Note: every value here is a machine-learned estimate of the named method's result; none was calculated or measured. Some random noise has been added.

In ML-HSE06, the pair binding energy (neutral charge states, negative if unbound) associated with substitutional Pt on the Si site directly beside Br on the C sublattice in 3C-SiC is 3.3 eV.
Checked the ML-r2SCAN relaxed separation energy per unit area for the Cu(111)/Ti2N(111) (anti-rutile structure) interface after the addition of F impurities at 6.2e14 cm⁻² (remark: not checked against measurements) and got 0.23 J/m2.
The short answer is that the ML-HSE06 neutral-pair binding energy for Sb occupying one Ge site immediately neighbouring one Mg atom in place of a host Ge atom in GeO2 (P42/mnm) is 4.2 eV.
The short answer is that the ML-r2SCAN+rVV10 relaxed interfacial work of separation for the Cu(111)/ZrC(001) (rock salt structure) interface after the addition of F at 3.0 atoms per nm² (remark: this method has passed no lab check, and failed one on pairs that react) is about 1.6 J/m².
Next is Si (Fd-3m) containing the Mo interstitial attached to a vacant site bordered by three Bi in substitutional positions, where ML-HSE06 puts the interstitial trapping energy (energy before capture minus energy after, neutral charge states throughout) at 1.3 eV.
ML-r2SCAN predicts the impurity-modified work of separation for Au(001) in contact with CaMoO4(001) (scheelite structure) across an interface containing 0.92 ML of S (remark: not checked against measurements) to be about 0.2 J/m2.
As for a film of Ce(001) on Zr-ended aluminium diboride-type ZrB2(0001) with N at 1.20 monolayer coverage at the interface (remark: this method has passed no lab check, and failed one on pairs that react), the interfacial work of separation with ML-r2SCAN+rVV10 comes out at 4.3 J/m².
Q: What is the ML-HSE06 neutral-pair binding energy for Ag substituting for Si in the first coordination shell of the Re_Si substitutional defect in silicon? A: 0.4 eV.
In the ML-r2SCAN description of the Zr interstitial where amorphous Sc0.9Al0.1O1.5 meets Si(001) (remark: an idealized interface; a learned potential made the glass), the segregation energy is -3.44 eV.
Here the binding energy (cost of moving the two defects far apart, all species neutral) for Sb substituting for Te and the Fe_Zn substitutional defect in adjacent positions in the zinc-blende ZnTe lattice is given by ML-HSE06 as 2.02 eV.
For a single Zn atom replacing Si directly beside substitutional O on the Si site in SiGe, ordered as zinc blende (the real alloy is random), the pair binding strength (energy by which the neutral pair lies below its separate neutral constituents) at the ML-HSE06 level of theory is 1.39 eV.
